crystalline Mo3Ta in contact with a-ZrO2, with 7 interfacial O atoms per nm² | ML-r²SCAN (remark: a learned potential made the glass; this method failed a lab check) | effective work function (EWF) 4.2 eV
crystalline Pt3V in contact with a-ZrO2 | ML-r²SCAN (remark: a learned potential made the glass; this method failed a lab check) | effective work function (EWF) 4.7 eV
RuSi3 in contact with a-ZrO2 | ML-r²SCAN (remark: a learned potential made the glass; this method failed a lab check) | effective work function (EWF) 3.9 eV
crystalline HfNiC2 in contact with a-Al2O3 | ML-r²SCAN (remark: a learned potential made the glass; this method failed a lab check) | effective work function (EWF) 4.1 eV
CuAg in contact with a-HfO2 | ML-r²SCAN (remark: a learned potential made the glass; this method failed a lab check) | effective work function (EWF) 4.0 eV
W3Pb in contact with a-Al2O3 | ML-r²SCAN (remark: a learned potential made the glass; this method failed a lab check) | effective work function (EWF) 4.4 eV
largely disordered HfRu on amorphous Al2O3 | ML-r²SCAN (remark: a learned potential made the glass; this method failed a lab check) | effective work function (EWF) 3.8 eV
crystalline AgV in contact with a-HfO2 | ML-r²SCAN (remark: a learned potential made the glass; this method failed a lab check) | effective work function (EWF) 3.9 eV
NbSn in contact with a-HfO2, with 7 interfacial O atoms per nm² | ML-r²SCAN (remark: a learned potential made the glass; this method failed a lab check) | effective work function (EWF) 4.5 eV
crystalline HfTi on amorphous HfSiO4 | ML-r²SCAN (remark: a learned potential made the glass; this method failed a lab check) | effective work function (EWF) 3.9 eV
Zn3Mn in contact with a-ZrO2 | ML-r²SCAN (remark: a learned potential made the glass; this method failed a lab check) | effective work function (EWF) 3.8 eV
crystalline Ti3WN4 in contact with a-Al2O3 | ML-r²SCAN (remark: a learned potential made the glass; this method failed a lab check) | effective work function (EWF) 3.4 eV
Ga3Tl on amorphous SiO2 | ML-r²SCAN (remark: a learned potential made the glass; this method failed a lab check) | effective work function (EWF) 3.9 eV
crystalline NbScN2 in contact with a-ZrO2, with 4.5 interfacial O atoms per nm² | ML-r²SCAN (remark: a learned potential made the glass; this method failed a lab check) | effective work function (EWF) 4.5 eV
crystalline MoPd in contact with a-Al2O3, with 7 interfacial O atoms per nm² | ML-r²SCAN (remark: a learned potential made the glass; this method failed a lab check) | effective work function (EWF) 5.8 eV
Ir3Ta in contact with a-SiO2 | ML-r²SCAN (remark: a learned potential made the glass; this method failed a lab check) | effective work function (EWF) 4.6 eV
crystalline Au3WC4 in contact with a-HfO2 | ML-r²SCAN (remark: a learned potential made the glass; this method failed a lab check) | effective work function (EWF) 4.5 eV
crystalline PbW in contact with a-HfO2 | ML-r²SCAN (remark: a learned potential made the glass; this method failed a lab check) | effective work function (EWF) 4.1 eV
crystalline NiW on amorphous HfSiO4 with 7 O/nm² between them | ML-r²SCAN (remark: a learned potential made the glass; this method failed a lab check) | effective work function (EWF) 5.1 eV
largely disordered Ag3Sb on amorphous Al2O3 with 7 O/nm² between them | ML-r²SCAN (remark: a learned potential made the glass; this method failed a lab check) | effective work function (EWF) 5.8 eV
crystalline IrNi on amorphous ZrO2 with 4.5 O/nm² between them | ML-r²SCAN (remark: a learned potential made the glass; this method failed a lab check) | effective work function (EWF) 5.3 eV
crystalline Ta3NbN4 in contact with a-Al2O3, with 2 interfacial O atoms per nm² | ML-r²SCAN (remark: a learned potential made the glass; this method failed a lab check) | effective work function (EWF) 4.4 eV
BiMo on amorphous Al2O3 with 7 O/nm² between them | ML-r²SCAN (remark: a learned potential made the glass; this method failed a lab check) | effective work function (EWF) 5.0 eV
Os3Ir in contact with a-HfO2, with 4.5 interfacial O atoms per nm² | ML-r²SCAN (remark: a learned potential made the glass; this method failed a lab check) | effective work function (EWF) 5.1 eV
largely disordered Ni3Hf in contact with a-HfO2, with 2 interfacial O atoms per nm² | ML-r²SCAN (remark: a learned potential made the glass; this method failed a lab check) | effective work function (EWF) 4.0 eV
Re3Ta in contact with a-ZrO2 | ML-r²SCAN (remark: a learned potential made the glass; this method failed a lab check) | effective work function (EWF) 4.1 eV
crystalline Zn3TiN4 in contact with a-HfO2 | ML-r²SCAN (remark: a learned potential made the glass; this method failed a lab check) | effective work function (EWF) 4.1 eV
AlSr in contact with a-Al2O3, with 2 interfacial O atoms per nm² | ML-r²SCAN (remark: a learned potential made the glass; this method failed a lab check) | effective work function (EWF) 3.2 eV
crystalline NbW in contact with a-Al2O3, with 7 interfacial O atoms per nm² | ML-r²SCAN (remark: a learned potential made the glass; this method failed a lab check) | effective work function (EWF) 4.7 eV
Au3Ag on amorphous HfO2 with 7 O/nm² between them | ML-r²SCAN (remark: a learned potential made the glass; this method failed a lab check) | effective work function (EWF) 6.3 eV
HfW in contact with a-Al2O3, with 2 interfacial O atoms per nm² | ML-r²SCAN (remark: a learned potential made the glass; this method failed a lab check) | effective work function (EWF) 3.8 eV
crystalline NbRe in contact with a-Al2O3, with 2 interfacial O atoms per nm² | ML-r²SCAN (remark: a learned potential made the glass; this method failed a lab check) | effective work function (EWF) 4.2 eV